{"formula": "ScPt2Sn", "sg": "C2/m", "xc": "ML-PBEsol + spin-orbit coupling", "resistivity ρ at 300 K [μΩ-cm]": 35.9}
{"formula": "MnAg3", "sg": "I4/mmm", "xc": "ML-GGA-PBEsol", "resistivity ρ at 300 K [μΩ-cm]": 5.3}
{"formula": "Dy2VFeCo2Ni", "sg": "Immm", "xc": "ML-r²SCAN", "resistivity ρ at 300 K [μΩ-cm]": 50}
{"formula": "NaTa6B4", "sg": "I4/m", "xc": "ML-GGA-PBEsol", "resistivity ρ at 300 K [μΩ-cm]": 36.8}
{"formula": "TiMo", "sg": "Pm-3m", "xc": "ML-PBEsol + spin-orbit coupling", "resistivity ρ at 300 K [μΩ-cm]": 22.3}
{"formula": "Na2Pd2Pb", "sg": "C2/c", "xc": "ML-r²SCAN", "resistivity ρ at 300 K [μΩ-cm]": 23.5}
{"formula": "ZrNbTc", "sg": "P4/nmm", "xc": "ML-GGA-PBEsol", "resistivity ρ at 300 K [μΩ-cm]": 17.0}
{"formula": "Sr2Cu5Pd3", "sg": "Pnma", "xc": "ML-r²SCAN", "resistivity ρ at 300 K [μΩ-cm]": 12.2}
{"formula": "BaLaIr2Si6", "sg": "Cmcm", "xc": "ML-r²SCAN", "resistivity ρ at 300 K [μΩ-cm]": 46.2}
{"formula": "Ca5Au2", "sg": "C2/c", "xc": "ML-r²SCAN", "resistivity ρ at 300 K [μΩ-cm]": 36.6}
{"formula": "Co2CrGe", "sg": "I4/mmm", "xc": "ML-GGA-PBEsol", "resistivity ρ at 300 K [μΩ-cm]": 55}
{"formula": "Rh3PtIn4", "sg": "I4/mmm", "xc": "ML-GGA-PBEsol", "resistivity ρ at 300 K [μΩ-cm]": 9.8}